None of the values below was calculated or measured; each is a machine-learned estimate of what the named method would yield. Some random noise has been added.

The interstitial trapping energy that estimated HSE06 hybrid DFT assigns to diamond cubic silicon containing interstitial Na attached to a vacancy with two N on neighbouring lattice sites (remark: all defects neutral) is about 3.44 eV.
Modelling Sᵢ–V_W in tungstenite (S₂W) (P6₃/mmc, hexagonal) with estimated HSE06 hybrid DFT, one finds that the E_bind (neutral defects, energy cost of separating the pair) is 2.78 eV.
Estimated r2SCAN meta-GGA relaxed interfacial work of separation for Nb2O5(110) coated with Ni(001), with H at an areal density of 6.8 nm^-2 at the boundary (remark: not checked against measurements): 1.0 J/m².
Estimated bulk-to-interface transfer energy (dopant energy at the best interface site minus that in the semiconductor) for one Al atom in place of a host Si atom at the interface that Si(100) forms with TiGa3 (remark: an idealized interface) (estimated r2SCAN meta-GGA): about -1.2 eV.
We consider the tin–molybdenum complex (Sn_Si–Mo_Si) in Si, for which the estimated HSE06 hybrid DFT binding energy (positive if they attract) (between neutral defects) is 0.30 eV.
For the relaxed work of adhesion of Bi(0001)/N-terminated tungsten carbide-type TaN(10-12) with Cl at a dose of 1.1e15 cm^-2 between film and substrate (remark: not checked against measurements), estimated r2SCAN meta-GGA yields 0.7 J/m².
Modelling the complex formed by a Pd interstitial and Na substituting for Be in wurtzite beryllium oxide with estimated HSE06 hybrid DFT, one finds that the binding energy (neutral defects, energy cost of separating the pair) is 7.26 eV.
Checked the estimated r2SCAN meta-GGA best-site segregation energy (interface minus semiconductor interior) for an interface between Pd2Ge (Fe2P type) and Si(111) containing a single Ru interstitial (remark: an idealized interface) and got -1.95 eV.
In this work, the association energy (positive if bound) for neutral pair from neutral constituents for the Cl-H pair (Cl$_{\mathrm{i}}$–H$_{\mathrm{i}}$) in Si$_{2}$N$_{2}$O (Cmc2$_{1}$) at the estimated HSE06 hybrid DFT level is 4.5 eV.
If estimated HSE06 hybrid DFT is used for a nearest-neighbor Pt_Ce–Ta_i pair in ceria (cerium(IV) oxide), the resulting pairing energy (neutral defects, > 0 is attractive) is 4.3 eV.
The estimated r2SCAN meta-GGA value of the interfacial work of separation for the Ir(111)/KCl(001) boundary decorated with 8.2 atoms of N per square nanometre (remark: not checked against measurements) is about 0.1 J/m².
The estimated r²SCAN+rVV10 number for the relaxed separation work of the interface between NiAl(110) and Ti2N(110) containing Cl at an areal density of 1.6 nm^-2 (remark: this method has passed no lab check, and failed one on pairs that react) is about 1.96 J/m².
Next is Al substituting for Si at the ZrGe/Si(111) interface (remark: an idealized interface), where estimated r2SCAN meta-GGA puts the segregation energy at about -1.3 eV.
Result for P on Si's site next to interstitial Cr in 3C-SiC (F-43m), estimated HSE06 hybrid DFT level, binding energy (> 0 is attractive) for neutral pair from neutral constituents: 1.4 eV.
